Calculated results with some random noise added

{"formula": "monoclinic ZrO2", "sg": "P21/c", "case": "substitutional Sr on the Zr site as a nearest neighbour of the Y_Zr substitutional defect", "xc": "approximate HSE06", "remark": "the host may rearrange around Sr_Zr–Y_Zr(-1)", "position of the -1/-3 level above the VBM [eV]": 1.6}
{"formula": "α-Al2O3", "case": "Mg_Al-Y_Al pair", "xc": "approximate HSE06", "energy gain upon Mg_Al(0) + Y_Al(0) → Mg_Al–Y_Al(0) [eV]": 0.35}
{"formula": "4H-SiC", "case": "Cl_C-N_C pair", "xc": "approximate HSE06", "binding energy (positive if they attract) (Cl_C(-1) + N_C(+1) + e⁻ → Cl_C–N_C(-1)) [eV]": 0.65}
{"formula": "ferroelectric orthorhombic HfO2", "case": "Sc_Hf substitution beside substitutional F on the O sublattice", "xc": "approximate HSE06", "pair binding energy for a Fermi level at mid-gap [eV]": 0.5}
{"formula": "Ga2O3", "sg": "C2/m", "case": "migration of interstitial potassium, β-phase, charge +1", "xc": "approximate HSE06", "kinetic barrier to long-range diffusion (along [0 1 0]) [eV]": 0.35}